Values estimated by a neural network for possibly hypothetical materials (not first-principles results).

At the ML-r2SCAN meta-GGA level, melt-quenched amorphous Pb27.1Hf15.3O57.6 (remark: a learned potential made the glass) shows a static dielectric constant of 21.1. At the ML-r2SCAN meta-GGA level, amorphous Ti15Se85 (remark: a learned potential made the glass) shows a static dielectric constant of 11.4. At the ML-r2SCAN meta-GGA level, amorphous Hf61Y27Pb12 oxide (remark: a learned potential made the glass) shows a static dielectric constant of 20.2. At the ML-r2SCAN meta-GGA level, melt-quenched amorphous Ta24.3Ti5O70.7 (remark: a learned potential made the glass) shows a static dielectric constant of 20.6. According to ML-r2SCAN meta-GGA, melt-quenched amorphous InGeSeS (atomic ratio In:Ge:Se:S = 17:20:49:14) (remark: a learned potential made the glass) has a static dielectric constant of 12.7. At the ML-r2SCAN meta-GGA level, amorphous La51Hf30P11Zr8 oxide (remark: a learned potential made the glass) shows a static dielectric constant of 20.6. At the ML-r2SCAN meta-GGA level, melt-quenched amorphous Al15.4Hf13.6Zr6.8O64.1 (remark: a learned potential made the glass) shows a static dielectric constant of 15.7. At the ML-r2SCAN meta-GGA level, melt-quenched amorphous Ga29.2Ta7.7O63.1 (remark: a learned potential made the glass) shows a static dielectric constant of 12.4. According to ML-r2SCAN meta-GGA, melt-quenched amorphous GeTeS (atomic ratio Ge:Te:S = 39:32:29) (remark: a learned potential made the glass) has a static dielectric constant of 17.0. According to ML-r2SCAN meta-GGA, melt-quenched amorphous Si–Mg–O–N (34.1 at.% Si, 3.4 at.% Mg, 44.4 at.% O and 18.1 at.% N) (remark: a learned potential made the glass) has a static dielectric constant of 5.66. At the ML-r2SCAN meta-GGA level, melt-quenched amorphous Hf18.4Ge5.1W4.8Ti3.5O68.3 (remark: a learned potential made the glass) shows a static dielectric constant of 15.2. According to ML-r2SCAN meta-GGA, melt-quenched amorphous SiOH (atomic ratio Si:O:H = 61:17:22, ρ = 2.196 g/cm³) (remark: a learned potential made the glass) has a static dielectric constant of 10.7. According to ML-r2SCAN meta-GGA, amorphous Si25Ge8Sb14Te53 (remark: a learned potential made the glass) has a static dielectric constant of 17.3. At the ML-r2SCAN meta-GGA level, amorphous Ga58Rh42 oxide (remark: a learned potential made the glass) shows a static dielectric constant of 12.8. According to ML-r2SCAN meta-GGA, melt-quenched amorphous As5Sb3Te2 (remark: a learned potential made the glass) has a static dielectric constant of 33.2. According to ML-r2SCAN meta-GGA, melt-quenched amorphous B29.4Sr7Ga5O58.6 (remark: a learned potential made the glass) has a static dielectric constant of 6.41. According to ML-r2SCAN meta-GGA, amorphous Si45C26N20H9 at 2.253 g/cm³ (remark: a learned potential made the glass) has a static dielectric constant of 8.7. According to ML-r2SCAN meta-GGA, melt-quenched amorphous Al16.9P10Si7.6O65.5 (remark: a learned potential made the glass) has a static dielectric constant of 5.10. According to ML-r2SCAN meta-GGA, melt-quenched amorphous Mg34.1Ta9.1O56.8 (remark: a learned potential made the glass) has a static dielectric constant of 13.2. At the ML-r2SCAN meta-GGA level, melt-quenched amorphous Zr–O–N (36.1 at.% Zr, 47.3 at.% O and 16.6 at.% N) (remark: a learned potential made the glass) shows a static dielectric constant of 27.6. At the ML-r2SCAN meta-GGA level, amorphous Hf63Si19La18 oxide (remark: a learned potential made the glass) shows a static dielectric constant of 16.6. According to ML-r2SCAN meta-GGA, melt-quenched amorphous Si28.5Ga3Nb2O66.5 (remark: a learned potential made the glass) has a static dielectric constant of 4.41. According to ML-r2SCAN meta-GGA, melt-quenched amorphous Hf–La–Si–O–N (23.1 at.% Hf, 10.6 at.% La, 4.2 at.% Si, 46 at.% O and 16.2 at.% N) (remark: a learned potential made the glass) has a static dielectric constant of 21.3. According to ML-r2SCAN meta-GGA, melt-quenched amorphous Ge17Zr9Ga8.7O65.2 (remark: a learned potential made the glass) has a static dielectric constant of 11.4.